Values estimated by a neural network for real and hypothetical materials (not simulated directly):

[ML-r2SCAN+rVV10] AgTaInAlTe4 (I-4): bulk modulus K = 32.7 GPa
[ML-DFT-r2SCAN] Mn2Au3Al (No. 65): bulk modulus K = 128 GPa
[ML-DFT-r2SCAN] SrIr3Ge2 (No. 191): bulk modulus K = 176 GPa
[ML-r2SCAN+rVV10] AuInBi (No. 12): bulk modulus K = 61 GPa
[ML-DFT-r2SCAN] Hf6SiP2 (No. 189): bulk modulus K = 155 GPa
[ML-DFT-r2SCAN] Li2TiZn2 (No. 87): bulk modulus K = 54 GPa
[ML-DFT-r2SCAN] Sc12MgNi6 (Im-3): bulk modulus K = 73 GPa
[ML-DFT-r2SCAN] TaO(SbO4) (No. 19): bulk modulus K = 76 GPa
[ML-DFT-r2SCAN] LiBiTi2S6 (Pmc21): bulk modulus K = 37.2 GPa
[ML-DFT-r2SCAN] Ca2La2O5 (P212121): bulk modulus K = 103 GPa
[ML-r2SCAN+rVV10] SrGa2O3(OH)2 (P21): bulk modulus K = 74 GPa
[ML-DFT-r2SCAN] La20Te6As9Se3S2 (No. 156): bulk modulus K = 66 GPa